Values estimated by a neural network for materials that may not exist (not first-principles results)

Calculations on the (010) surface of orthorhombic Mn3Ni (Pmm2) with ML-r2SCAN meta-GGA yield a WF of 4.2 eV. With ML-r2SCAN+rVV10, we obtain for amorphous 70.1SiO2-29.9Bi2O3 (mol%) (remark: a learned potential made the glass) an elastic modulus of 56 GPa. Calculations on C14H15BrO4S (P-1) with ML-r2SCAN meta-GGA yield a static k value of 3.8. Calculations on the (20-21) surface of hexagonal SrAuAs (P-6m2) with ML-r2SCAN meta-GGA yield a surface energy σ of 0.7 J m⁻².